Output of a DFT surrogate for known or invented materials (not simulated directly):

According to ML-r2SCAN+rVV10 with HSE06 band edges, an orthorhombic Y₃Ge₅(011)/orthorhombic CaTiO₃(010) Schottky contact (remark: this method failed a lab check) has an n-SBH of 0.3 eV. According to ML-r2SCAN+rVV10 with HSE06 band edges, a CsCl-type PrHg(100)/cubic SiC₂N₄(100) Schottky contact (remark: this method failed a lab check; 4f levels left out) has an n-SBH of 2.0 eV. At the ML-r2SCAN+rVV10 with HSE06 band edges level, a trigonal PtSe₂(0001)/cubic CdSe(110) Schottky contact (remark: this method failed a lab check) shows an n-SBH of 0.3 eV. At the ML-r2SCAN+rVV10 with HSE06 band edges level, an orthorhombic Y₄C₅(100)/trigonal SiO₂(10-10) Schottky contact (remark: this method failed a lab check) shows an n-SBH of 2.7 eV. According to ML-r2SCAN+rVV10 with HSE06 band edges, a L12 ScRh₃(100)/SiO₂(100) (I-42d) Schottky contact (remark: this method failed a lab check) has an n-SBH of 2.9 eV. According to ML-r2SCAN+rVV10 with HSE06 band edges, Pm-3m TiRu(110) on I-43m Li3NbO4(100) (remark: this method failed a lab check) has an n-SBH of 1.1 eV. At the ML-r2SCAN+rVV10 with HSE06 band edges level, a body-centered tetragonal In(110)/tetragonal CuAlSe₂(101) Schottky contact (remark: this method failed a lab check) shows an n-SBH of 1.2 eV. According to ML-r2SCAN+rVV10 with HSE06 band edges, a marcasite-type NiSb₂(110)/cubic SiGe(110) Schottky contact (remark: this method failed a lab check) has an n-SBH of 0.8 eV. At the ML-r2SCAN+rVV10 with HSE06 band edges level, Pm-3m ZrIr3(100) on I-42d CdSnP2(110) (remark: this method failed a lab check) shows an n-SBH of 0.3 eV. According to ML-r2SCAN+rVV10 with HSE06 band edges, a hexagonal PtSn(10-10)/zinc-blende BeTe(110) Schottky contact (remark: this method failed a lab check) has an n-SBH of 1.6 eV. At the ML-r2SCAN+rVV10 with HSE06 band edges level, an orthorhombic ScSi(111)/hexagonal SrAs(10-10) Schottky contact (remark: this method failed a lab check) shows an n-SBH of -0.1 eV. At the ML-r2SCAN+rVV10 with HSE06 band edges level, a hexagonal Re(0001)/cubic CaSe(100) Schottky contact (remark: this method failed a lab check) shows an n-SBH of 0.5 eV. According to ML-r2SCAN+rVV10 with HSE06 band edges, a tetragonal Cr₅B₃(001)/cubic CsBr(110) Schottky contact (remark: this method failed a lab check) has an n-SBH of 1.2 eV. At the ML-r2SCAN+rVV10 with HSE06 band edges level, a tetragonal WB(001)/orthorhombic Si₂CN₄(100) Schottky contact (remark: this method failed a lab check) shows an n-SBH of 3.3 eV. According to ML-r2SCAN+rVV10 with HSE06 band edges, a β-Ta₂N(10-10)/rhombohedral RbHoSe₂(10-14) Schottky contact, coincidence cell 2 (remark: this method failed a lab check; 4f levels left out) has an n-SBH of 0.5 eV. According to ML-r2SCAN+rVV10 with HSE06 band edges, a rock-salt ThP(100)/tetragonal RuIn₃(001) Schottky contact (remark: this method failed a lab check) has an n-SBH of 0.3 eV. According to ML-r2SCAN+rVV10 with HSE06 band edges, Fm-3m NdSe(100) on C2221 BaNb2O6(021) (remark: this method failed a lab check; 4f levels left out) has an n-SBH of 0.2 eV. At the ML-r2SCAN+rVV10 with HSE06 band edges level, a hexagonal ZrB₂(10-11)/orthorhombic BaCu₂Se₂(100) Schottky contact (remark: this method failed a lab check) shows an n-SBH of 0.9 eV. According to ML-r2SCAN+rVV10 with HSE06 band edges, an orthorhombic Ta₅B₆(010)/cubic GeTe(111) Schottky contact (remark: this method failed a lab check) has an n-SBH of 0.2 eV. At the ML-r2SCAN+rVV10 with HSE06 band edges level, a rhombohedral PdCoO₂(01-12)/rhombohedral Sr₃P₂O₈(0001) Schottky contact (remark: this method failed a lab check) shows an n-SBH of 5.6 eV. According to ML-r2SCAN+rVV10 with HSE06 band edges, a cubic YPd₃(100)/cubic SrO(100) Schottky contact (remark: this method failed a lab check) has an n-SBH of 1.6 eV. At the ML-r2SCAN+rVV10 with HSE06 band edges level, a cubic ZrC(100)/trigonal HfS₂(0001) Schottky contact (remark: this method failed a lab check) shows an n-SBH of 0.2 eV. At the ML-r2SCAN+rVV10 with HSE06 band edges level, Pm-3m ZrIr3(110) on I41/a BaMoO4(001) (remark: this method failed a lab check) shows an n-SBH of 1.1 eV. According to ML-r2SCAN+rVV10 with HSE06 band edges, a fcc Pt(100)/cubic KHgF₃(100) Schottky contact (remark: this method failed a lab check) has an n-SBH of 0.8 eV. At the ML-r2SCAN+rVV10 with HSE06 band edges level, an orthorhombic SrSn(010)/monoclinic As₂Se₃(010) Schottky contact (remark: this method failed a lab check) shows an n-SBH of 0.8 eV. At the ML-r2SCAN+rVV10 with HSE06 band edges level, an orthorhombic CuTe(001)/cubic Li₂Se(111) Schottky contact (remark: this method failed a lab check) shows an n-SBH of 3.3 eV. At the ML-r2SCAN+rVV10 with HSE06 band edges level, a bcc Li(111)/tetragonal Ba₂OTe(001) Schottky contact (remark: this method failed a lab check) shows an n-SBH of 0.0 eV. According to ML-r2SCAN+rVV10 with HSE06 band edges, I4/mcm Pt3Ge(112) on Pmc21 AlInN2(010) [wurtzite (10-10)] (remark: this method failed a lab check) has an n-SBH of 1.0 eV. According to ML-r2SCAN+rVV10 with HSE06 band edges, R-3m PtCoO2(0001) on I41/amd BaCu2O2(112) (remark: this method failed a lab check) has an n-SBH of 1.1 eV. At the ML-r2SCAN+rVV10 with HSE06 band edges level, a rutile RuO₂(100)/PbFCl-type CaHBr(001) Schottky contact (remark: this method failed a lab check) shows an n-SBH of 3.4 eV. According to ML-r2SCAN+rVV10 with HSE06 band edges, a trigonal Ta₂C(0001)/trigonal Er₂O₂Se(01-11) Schottky contact (remark: this method failed a lab check; 4f levels left out) has an n-SBH of 0.8 eV. At the ML-r2SCAN+rVV10 with HSE06 band edges level, a B2 TiTc(100)/orthorhombic Ba₂PdF₆(111) Schottky contact (remark: this method failed a lab check) shows an n-SBH of 1.2 eV.